These calculated values have been blurred a little, so none is exact

When a P–C defect pair (P(S)–C(S)) in 2H-moly disulfide (space group No. 194) is calculated with approximate DFT-HSE06, the Eb (positive = bound) for Fermi energy at mid-gap is 0.7 eV.
We ran approximate DFT-HSE06 on a H–N defect pair (H(i)–N(O)) in beta-gallium sesquioxide (space group No. 12) and found that its Eb (positive = bound) for Fermi energy at mid-gap is 1.03 eV.
When an Al–Al defect pair (Al(Si)–Al(Si)) in hafnium(IV) silicate (space group No. 141) is calculated with approximate DFT-HSE06, the Eb (positive = bound) for neutral defects is 0.92 eV.
We ran approximate DFT-HSE06 on Hf on Al's site next to Hf on Al's site in wurtzite AlN (space group P63mc) and found that its acceptor level (0/1−) below Ec is 0.37 eV.
We ran approximate DFT-HSE06 on a K–C defect pair (K(i)–C(O)) in alpha-quartz silicon(IV) oxide and found that its Eb (positive = bound) for (C(O)-K(i))^1+ from C(O)^0 + K(i)^1+ is 0.14 eV.
We ran approximate DFT-HSE06 on O on Se's site next to a vacancy of Se in 2H-WSe2 (space group P63/mmc) and found that its Eb (positive = bound) for neutral defects is -0.13 eV.
We ran approximate DFT-HSE06 on Be on Ga's site next to Se on As's site in zinc-blende GaAs (space group F-43m) and found that its Eb (positive = bound) for neutral defects is 1.84 eV.
We ran approximate DFT-HSE06 on a Ti–Si defect pair (Ti(Al)–Si(Al)) in alpha-aluminum(III) oxide (space group No. 167) and found that its Eb (positive = bound) for Fermi energy at the valence band edge is -0.44 eV.